Calculated results with some random noise added

At the approximate HSE06 level, the complex formed by strontium substituting for lanthanum and zirconium substituting for lanthanum (Sr_La–Zr_La) in hexagonal lanthana in P-3m1, No. 164 shows an E_bind (positive means attraction) for Fermi energy at the conduction band edge of -0.37 eV.
At the approximate HSE06 level, P on Si's site next to interstitial C in 4H-SiC in P63mc shows an E_bind (positive means attraction) for P_Si (q = +1) + C_i (q = -2) → (P_Si-C_i) (q = -1) of 1.86 eV.
At the approximate HSE06 level, the complex formed by sulfur substituting for arsenic and sulfur substituting for arsenic (S_As–S_As) in zinc-blende gallium(III) arsenide (remark: the host may rearrange around S_As–S_As(0)) shows an E_bind (positive means attraction) for Fermi energy at the conduction band edge of -0.09 eV.
According to approximate HSE06, the complex formed by nitrogen substituting for oxygen and silicon substituting for gallium (N_O–Si_Ga) in monoclinic gallium(III) oxide (remark: N_O–Si_Ga(+5) is lower with its parts further apart; N_O–Si_Ga(+5) has rearranged away from the named sites; the host may rearrange around N_O–Si_Ga(+5); N_O–Si_Ga(+5) may not be converged) has an E_bind (positive means attraction) for N_O (q = +4) + Si_Ga (q = +1) → (N_O-Si_Ga) (q = +5) of -1.44 eV.
At the approximate HSE06 level, the complex formed by carbon substituting for boron and an interstitial hydrogen atom (C_B–H_i) in boron nitride (BN) in F-43m, No. 216 shows an E_bind (positive means attraction) for C_B (q = +1) + H_i (q = +1) → (C_B-H_i) (q = +2) of -0.52 eV.
At the approximate HSE06 level, the complex formed by silicon substituting for yttrium and an interstitial hydrogen atom (Si_Y–H_i) in C-type yttria shows an E_bind (positive means attraction) for Si_Y (q = +1) + H_i (q = -1) → (Si_Y-H_i) (q = 0) of 0.04 eV.
At the approximate HSE06 level, the complex formed by aluminum substituting for scandium and nitrogen substituting for oxygen (Al_Sc–N_O) in cubic scandia in Ia-3, No. 206 shows an E_bind (positive means attraction) for Al_Sc (q = 0) + N_O (q = 0) → (Al_Sc-N_O) (q = 0) of 0.12 eV.
At the approximate HSE06 level, the complex formed by yttrium substituting for germanium and a vacancy on the oxygen sublattice (Y_Ge–V_O) in alpha-quartz germania (remark: Y_Ge can rearrange into a lower defect) shows an E_bind (positive means attraction) for neutral defects of 2.02 eV.
At the approximate HSE06 level, Ti on Hf's site next to a vacancy of Si in HfSiO4 in I41/amd (remark: the host may rearrange around Ti_Hf–v_Si(+1); a lower state of Ti_Hf–v_Si(+1) may be missing; Ti_Hf–v_Si can rearrange into a lower defect; v_Si(+2) can rearrange into a lower defect; the host may rearrange around v_Si(+2); v_Si can rearrange into a lower defect) shows an E_bind (positive means attraction) for Fermi energy at the valence band edge of 2.08 eV.
According to approximate HSE06, the complex formed by nitrogen substituting for oxygen and silicon substituting for hafnium (N_O–Si_Hf) in hafnia (HfO2) in Pca2_1, No. 29 has an E_bind (positive means attraction) for neutral defects of 0.94 eV.
At the approximate HSE06 level, Ta on Sn's site next to Zn on Sn's site in rutile SnO2 in P42/mnm shows an E_bind (positive means attraction) for neutral defects of 3.08 eV.
At the approximate HSE06 level, the complex formed by hafnium substituting for aluminum and zirconium substituting for aluminum (Hf_Al–Zr_Al) in alpha-aluminum oxide in R-3c, No. 167 shows an E_bind (positive means attraction) for Fermi energy at the valence band edge of -0.84 eV.
At the approximate HSE06 level, Na on Zn's site next to a vacancy of Zn in wurtzite ZnO in P63mc (remark: the host may rearrange around Na_Zn–v_Zn(0); a level of Na_Zn may be missing) shows an E_bind (positive means attraction) for Na_Zn (q = -1) + V_Zn (q = +1) → (Na_Zn-V_Zn) (q = 0) of 1.68 eV.
According to approximate HSE06, a selenium–zinc divacancy (V_Se–V_Zn) in zinc-blende ZnSe in F-43m, No. 216 has an E_bind (positive means attraction) for neutral defects of 3.55 eV.
According to approximate HSE06, the complex formed by calcium substituting for gallium and a vacancy on the nitrogen sublattice (Ca_Ga–V_N) in wurtzite gallium(III) nitride in P6_3mc, No. 186 has an E_bind (positive means attraction) for Ca_Ga (q = -1) + V_N (q = +1) → (Ca_Ga-V_N) (q = 0) of 0.95 eV.
According to approximate HSE06, the complex formed by yttrium substituting for calcium and yttrium substituting for calcium (Y_Ca–Y_Ca) in cubic calcium fluoride (remark: the host may rearrange around Y_Ca–Y_Ca(-2); the host may rearrange around Y_Ca(-1)) has an E_bind (positive means attraction) for Fermi energy at the conduction band edge of 0.29 eV.
According to approximate HSE06, Si on Ga's site next to a vacancy of As in CuAu-I ordered InGaAs2 in P-4m2 (an ordered alloy) has an E_bind (positive means attraction) for Si_Ga (q = +1) + V_As (q = +1) + 2 e⁻ → (Si_Ga-V_As) (q = 0) of 0.11 eV.
According to approximate HSE06, the complex formed by hafnium substituting for silicon and zirconium substituting for silicon (Hf_Si–Zr_Si) in α-quartz silicon dioxide in P3_221, No. 154 has an E_bind (positive means attraction) for Hf_Si (q = 0) + Zr_Si (q = -1) → (Hf_Si-Zr_Si) (q = -1) of 0.19 eV.
According to approximate HSE06, the complex formed by a vacancy on the antimony sublattice and an interstitial hydrogen atom (V_Sb–H_i) in zinc-blende gallium antimonide in F-43m, No. 216 (remark: v_Sb–H_i can rearrange into a lower defect; v_Sb can rearrange into a lower defect) has an E_bind (positive means attraction) for Fermi energy at mid-gap of 1.97 eV.
At the approximate HSE06 level, the complex formed by nitrogen substituting for oxygen and nitrogen substituting for oxygen (N_O–N_O) in zirconium orthosilicate (ZrSiO4) in I4_1/amd, No. 141 shows an E_bind (positive means attraction) for N_O (q = 0) + N_O (q = +1) → (N_O-N_O) (q = +1) of 2.7 eV.
At the approximate HSE06 level, the complex formed by aluminum substituting for hafnium and lanthanum substituting for hafnium (Al_Hf–La_Hf) in HZO (HfZrO4) in Pc, No. 7 (ordered alloy structure) (remark: the host may rearrange around Al_Hf–La_Hf(0)) shows an E_bind (positive means attraction) for Al_Hf (q = 0) + La_Hf (q = 0) → (Al_Hf-La_Hf) (q = 0) of 1.51 eV.
According to approximate HSE06, the complex formed by gallium substituting for aluminum and lithium substituting for aluminum (Ga_Al–Li_Al) in wurtzite aluminum nitride in P6_3mc, No. 186 has an E_bind (positive means attraction) for neutral defects of -0.21 eV.
According to approximate HSE06, Ag on Zn's site next to a vacancy of Zn in zinc-blende ZnS in F-43m (remark: Ag_Zn–v_Zn(+1) can rearrange into a lower defect; the host may rearrange around Ag_Zn–v_Zn(+1); Ag_Zn–v_Zn can rearrange into a lower defect; the host may rearrange around v_Zn(+1)) has an E_bind (positive means attraction) for Ag_Zn (q = 0) + V_Zn (q = +1) → (Ag_Zn-V_Zn) (q = +1) of 0.96 eV.
According to approximate HSE06, the complex formed by calcium substituting for zirconium and a vacancy on the oxygen sublattice (Ca_Zr–V_O) in monoclinic zirconium dioxide in P2_1/c, No. 14 has an E_bind (positive means attraction) for Ca_Zr (q = -2) + V_O (q = 0) → (Ca_Zr-V_O) (q = -2) of 0.5 eV.